Properties predicted by machine learning for possibly hypothetical materials.

Crystal	Space group	Functional	Remark	Predicted band-gap energy [eV]
SrMn2Al2Zn2CuAg4	R-3m	ML-DFT (r2SCAN)	-	0.00
AgCu2SiS4	I-42m	ML-optB88-vdW	-	0.00
Ca2NdScCu2S6	Cmce	ML-r²SCAN+rVV10	4f levels left out	1.10
Cd2PCl	Pna2_1	ML-r²SCAN+rVV10	-	1.69
cobalt titanium germanide (Co2TiGe)	Pnma	ML-DFT (r2SCAN)	-	0.00
CaRhTl5	P4/mmm	ML-DFT (r2SCAN)	-	0.00
C15H19NO3Mg	P-1	ML-r²SCAN+rVV10	-	3.33
KPH2	Imm2	ML-r²SCAN+rVV10	-	2.27
Al-La-V-Co compound AlLa2V2Co3	R3	ML-r²SCAN+rVV10	-	0.00
Ca-Au-In compound Ca4Au10In3	Cmce	ML-DFT (r2SCAN)	-	0.00
Y2MnCo3	P63/mmc	ML-DFT (r2SCAN)	-	0.00
manganese niobium bismuth selenide (Mn3Nb20BiSe32)	P2/c	ML-DFT (r2SCAN)	-	0.00